{"formula": "orthorhombic SrCaSnO3", "sg": "Pnma", "xc": "ML-r2SCAN", "hole effective mass mp* [m_0]": 1.43}
{"formula": "InxGa1−xAs (x = 0.4375)/In0.5Ga0.5As0.5P0.5 on a (001) InP substrate", "xc": "ML-HSE06 + SOC", "remark": "this method failed a lab check", "valence band lineup (In0.4375Ga0.5625As measured from In0.5Ga0.5As0.5P0.5) [eV]": 0.13}
{"formula": "Rb3AsO4", "sg": "I-42m", "xc": "ML-HSE06", "predicted energy gap [eV]": 4.86}
{"formula": "AgCo2S4", "sg": "Fd-3m", "case": "Ag and Co on each other's sites, charge: 0", "xc": "ML-r2SCAN", "ΔE for site exchange of a nearby atom pair [eV]": 1.37}
{"formula": "orthorhombic Li16Mg3AgSb8Pt3Au", "sg": "Amm2", "xc": "ML-r2SCAN", "unscreened plasma frequency [eV]": 3.28}
{"formula": "monoclinic K3Sc3Po2Se4", "sg": "C2/m", "case": "neutral Se vacancy defect, Se-rich conditions", "xc": "ML-r2SCAN", "energy of formation [eV]": 4.48}
{"formula": "hexagonal Sc2Mg3Ga3", "sg": "P63/mcm", "xc": "ML-r2SCAN", "enthalpy of formation [eV per atom]": -0.37}
{"formula": "tetragonal CuCd2InS4", "sg": "I-42m", "xc": "ML-r2SCAN, without spin-orbit coupling, over all directions", "effective mass of electrons [m_0]": 0.131}
{"formula": "CdRuO3", "sg": "Pnma", "case": "(201) surface", "xc": "ML-r2SCAN", "vacuum work function [eV]": 4.81}
{"formula": "Co3Pt on amorphous SiO2", "xc": "ML-r2SCAN", "remark": "a learned potential made the glass", "work per unit area to separate the interface without relaxation [J/m²]": 0.77}
{"formula": "TaSi2(10-11) (P6422) on top of CuAlO2(10-10) (P63/mmc)", "xc": "ML-r2SCAN+rVV10 with HSE06 band edges", "remark": "this method failed a lab check", "electron injection barrier [eV]": 1.39}
{"formula": "1L Bi2Se3 supported on Pb(100)", "xc": "ML-r2SCAN+rVV10 with HSE06 band edges", "remark": "this method failed a lab check", "electron injection barrier [eV]": -0.82}
{"formula": "GaSb/AlxGa1−xP (x = 0.8125) on a (001) AlAs0.5625P0.4375 substrate", "xc": "ML-HSE06 + SOC", "remark": "this method failed a lab check", "valence band lineup (GaSb measured from Al0.8125Ga0.1875P) [eV]": 2.00}
{"formula": "rhombohedral Ta2Fe3Ge(0001) surface", "sg": "R-3m", "xc": "ML-r2SCAN", "γ_surf [J/m²]": 2.58}
{"formula": "monoclinic MgMoS4(20-3) surface", "sg": "C2/m", "case": "from the bulk band edges", "xc": "ML-HSE06", "IP [eV]": 6.52}
{"formula": "amorphous (HfO2)0.667(SrO)0.174(ZrO2)0.133(Al2O3)0.026", "xc": "ML-r2SCAN", "remark": "a learned potential made the glass", "total dielectric constant (electronic + ionic)": 17.6}